compound  space group  system  theory  remark  result
Fe3O7As  R3m, rhombohedral  temp. 300 K  ML-r²SCAN+U  -  isotopically pure κph 4.6 W m⁻¹ K⁻¹
CaZr14Fe4As10  Ama2  -  ML-DFT (r2SCAN)  -  free-carrier plasma frequency 1.58 eV
PbO–ZrO2 glass (56 mol% PbO, 44 mol% ZrO2)  -  -  ML-DFT (r2SCAN)  a learned potential made the glass  εs 22.1
amorphous Si48Sc37La15 oxynitride with 15% N  -  -  ML-DFT (r2SCAN)  a learned potential made the glass  predicted Eg including tail states 3.49 eV
TaB2(10-11) (P6/mmm) deposited on CuGaS2(110) (I-42d), coincidence cell 2  -  -  ML-r²SCAN+rVV10  this method failed a lab check  interface separation energy 1.16 J/m^2
Ni16Zr6Si7 G-phase  -  -  ML-DFT (r2SCAN)  -  free-carrier plasma frequency 1.96 eV
HgAg5SbO6(10-10) surface  P-31c, trigonal  -  ML-DFT (r2SCAN)  -  specific surface energy 0.69 J/m^2
copper sesquioxide  R-3c, rhombohedral  -  ML-DFT (r2SCAN)  -  electron effective mass m* 1.96 m0